Machine-learning estimates, not calculations

Within ML-estimated r2SCAN+rVV10, I-4 Ti<sub>3</sub>Ge(101) on a Cmcm zirconium monosilicide (001) substrate is found to have an ideal work of separation of 3.6 J/m^2. P4<sub>1</sub>2<sub>1</sub>2 Ti<sub>5</sub>Si<sub>4</sub>(100) on a P-6m2 tungsten carbide (10-10) substrate was studied in ML-estimated r2SCAN+rVV10, where its ideal work of separation equals 4.3 J/m^2. P63/mmc Nb2AlC(0001) on R-3m Sb2Te3(0001) was studied in ML-estimated r2SCAN+rVV10 (remark: this method failed a lab check: work of separation), where its ideal work of separation equals 2.1 J/m^2. Fm-3m magnesium stannide (111) on a R-3m thallium bismuth sulfide (0001) substrate was studied in ML-estimated r2SCAN+rVV10, where its ideal work of separation equals 0.3 J/m^2.